Neither calculated nor measured, every value below is a machine-learned model's estimate of what the named method would find. Some random noise has been added.

The predicted incremental binding energy (separate cluster and interstitial minus the combined complex, all neutral) for the Ru_i defect trapped by a vacancy with four C on neighbouring lattice sites in Si (Fd-3m), using ML-estimated HSE06, is 1.5 eV.
If ML-estimated HSE06 is used for the first-neighbour pair formed by an interstitial C atom and Fe on a host lattice site in Si (Fd-3m), the resulting association energy (energy released on pairing, with all species neutral) is 1.73 eV.
The ML-estimated HSE06 functional places the incremental binding energy (separate cluster and interstitial minus the combined complex, all neutral) for Ge containing the H_i defect attached to a vacancy decorated with three Ga on adjacent substitutional sites at 2.51 eV.
Density functional theory with ML-estimated HSE06 puts the total binding energy for a vacancy with three Si on neighbouring lattice sites in germanium (remark: all defects neutral) at about 0.4 eV.
Result for an extra Ru atom between lattice sites held at the vacancy-dopant cluster BiV in silicon (remark: all defects neutral), ML-estimated HSE06 level, binding energy of the added interstitial: 2.9 eV.
Applied to an interstitial O atom in the first coordination shell of a single Zr atom replacing Ge in Ge (Fd-3m), ML-estimated HSE06 gives the pair stabilization energy (energy saved by combining two neutral defects into a neutral complex) as about 1.96 eV.
At the ML-estimated HSE06 level, the vacancy-dopant cluster binding energy (amount by which the neutral cluster lies below all its isolated neutral parts) for a vacancy whose nearest neighbours include one Bi and two Ge in silicon is 3.11 eV.
According to ML-estimated HSE06, the pair dissociation energy (energy needed to split the neutral pair into isolated neutral defects) for substitutional S on the Si site in the first coordination shell of the Cl interstitial in Si (Fd-3m) equals about 1.9 eV.
[ML-estimated HSE06] The binding energy (cost of moving the two defects far apart, all species neutral) for Ca at a site normally held by Si and Nb substituting for Si on neighbouring sites in silicon is 3.07 eV.
ML-estimated HSE06 puts the capture energy (drop in energy on adding one neutral interstitial to the neutral cluster) for Zn at an interstitial site trapped by a vacant site bordered by two Ge in substitutional positions in Si at about 5.1 eV.
[ML-estimated HSE06] The binding energy (cost of moving the two defects far apart, all species neutral) for Hf substituting for Ge and interstitial H in adjacent positions in the germanium lattice is about 1.9 eV.
Entry for the dopant-decorated vacancy B2SeV in Si (remark: all defects neutral): ML-estimated HSE06 cumulative binding energy = 4.1 eV.
